- Ca4Pb2Zn4B14O31 (P2/c, no. 13): ML-r²SCAN electron effective mass m* 1.4 m_e
- amorphous silicon-antimony-tellurium-selenium (13 at.% Si, 45 at.% Sb, 18 at.% Te and 24 at.% Se): ML-r2SCAN+D3 (remark: a learned potential made the glass) E_form -0.1 eV/atom
- ScNiAl (I4mm, no. 107): ML-r²SCAN formation energy -0.5 eV/atom
- Li2MnGeO4 (Pmn21, no. 31): ML-r2SCAN+U electron effective mass m* 0.5 m_e
- PbTiO3/KxNa1−xSbO3 (x = 0.5) (substrate: NdGaO3(001)): an ML model of a dielectric-dependent hybrid + SOC (remark: this method failed a lab check) conduction band offset ΔE_c (positive if lower in PbTiO3) -1.6 eV
- Ca14Mg3Zn5NiPt (Imm2, no. 44): ML-r2SCAN, quasi-harmonic to first order mean linear thermal expansion coefficient at 300 K from r2SCAN 19 ppm/K
- W3Te2Se4 (P-6m2, no. 187), Nb_W center: ML-r2SCAN+rVV10 with HSE06 band edges (remark: further charges may be stable) ε(0/-) − E_v 0.1 eV
- amorphous Ti80Al20 oxide: ML-r2SCAN+rVV10 (remark: a learned potential made the glass) density ρ 3.8 g cm⁻³
- AgAlS2 (I-42d), interstitial S: ML-r2SCAN with HSE06 band edges (remark: further charges may be stable) ε(+/0) − E_v 0.6 eV
- K2Ag2ZrS4 (P42/mcm, no. 132), temperature: 300: ML-r2SCAN+rVV10 average lattice thermal conductivity κ_L at 300 K without isotope scattering (Boltzmann transport equation, r2SCAN) 0.7 W/mK
- amorphous silicon-selenium-sulfur (16 at.% Si, 48 at.% Se and 36 at.% S): ML-r2SCAN+rVV10 (remark: a learned potential made the glass) elastic modulus (E) 11 GPa
- K3IrO5 (C2/m): ML-HSE high-frequency dielectric constant 3.5
- Na2SnSi3O9 (P63/m), Si and Sn on each other's sites, charge: 0: ML-r²SCAN formation energy of a close antisite pair 2.3 eV
- film of SrAgP(10-10) on YInO3(10-10): ML-r2SCAN+rVV10 with HSE06 band edges valence band offset ΔE_v (positive if lower in YInO3) 3.4 eV
- Rh2O3(II)-type gallium oxide, I_O center: ML-r2SCAN with HSE06 band edges (remark: further charges may be stable) ε(+/0) − E_v 4.2 eV
- NaLi5O3 (P4/nmm, no. 129): ML-r²SCAN high-frequency dielectric constant 2.7
- In0.5625Al0.4375As0.0625P0.9375/AlAs1−xPx (x = 0.8125) (substrate: GaAs(001)): ML-HSE06 + SOC (remark: this method failed a lab check) conduction band offset ΔE_c (positive if lower in In0.5625Al0.4375As0.0625P0.9375) -0.5 eV
- Bi2MgSnO6 (R3, no. 146): ML-r²SCAN static k value 32
- BaFe2Ge2 (I4/mmm, no. 139), neutral V_Ba center, Ba-rich chemical potentials: ML-r²SCAN E_form 3.4 eV
- VFe2PtO7 (P1, no. 1): ML-r2SCAN+U hole effective mass m_p* 8 m_e
- orthorhombic inverse perovskite Ca3GeO (Pnma, no. 62), Ge_O center: ML-DD-RSH-CAM (remark: further charges may be stable) ε(0/-) − E_v 0.3 eV
- Zr3TaNb3Fe2 (Imma): ML-r²SCAN bulk modulus K 136 GPa
- Ti6CN (P-3, no. 147): ML-r²SCAN bulk modulus K 155 GPa
- PbC6P2H18Cl4 (P21/c, no. 14), (10-1) facet: ML-r2SCAN+rVV10 specific surface energy 0.2 J m-2
- Re(0001)/V2O5(001) interface: ML-r2SCAN+rVV10 with HSE06 band edges n-type Schottky barrier height 0.5 eV
- ScW2Te2Se4 (Pc, no. 7): ML-r2SCAN+rVV10 formation energy -0.7 eV/atom
- WMn7 (P-6m2, no. 187), Mn/W site exchange, charge: 0: ML-r²SCAN formation energy of a close antisite pair -0.1 eV
- RbSr2I5 (I4/mcm, no. 140): ML-r²SCAN predicted energy band gap 4.0 eV
- HgSn3SbCa (P21/m, no. 11), (101) facet: ML-r2SCAN+rVV10 WF 4.1 eV
- Ca5Sb3Br (I4/mcm, no. 140): ML-r2SCAN+rVV10 electron effective mass m* 0.7 m_e
- Ni(111)/TiSi-terminated Ti5Si3(0001) interface: ML-r2SCAN+rVV10 (remark: this method failed a lab check) reversible work per unit area to separate the interface into two free surfaces 4.2 J m-2
- Pt(110)/monolayer SnO: ML-r2SCAN+rVV10 unrelaxed work of separation W_sep 3.0 J m-2